Compound; Space group; Method; Remark; Result
Se₆SrTb₂Zn₂; Pnma; ML-r2SCAN+rVV10; -; modulus of rigidity 27.0 GPa
a-Ge₂₇Si₁₆Se₅₇; -; ML-HSE; a learned potential made the glass; estimated band gap E_g excluding band-tail states 2.26 eV